Estimates, from a fitted model

For each compound: ML-estimated thermal conductivity κ [W/(m K)]; ML-estimated Debye θ [kelvins]; ML-estimated Young's modulus [GPa]; ML-estimated volume per atom [Å³]
AlBMgS<sub>4</sub>: 2.5 422 83 18.55
CuSc<sub>0.98</sub>Ge<sub>1.02</sub>S<sub>4</sub>: 1.5 325 77 19.78
Si<sub>0.08</sub>B<sub>0.92</sub>Sb (#216): 63 436 172 18.30
RbInTe2: 0.9 141 27.3 36.9
Ag<sub>3</sub>Bi<sub>4</sub>MgTe<sub>11</sub>V: 0.43 148 39.3 29.9
Cd<sub>0.72</sub>Zn<sub>0.28</sub>O (#225): 4.6 373 140 12.14
Al<sub>3</sub>Pb<sub>2</sub>Rb<sub>3</sub>S<sub>8</sub>: 0.72 185 31.8 27.2
In<sub>0.9</sub>Ga<sub>0.1</sub>As: 9 248 73 27.3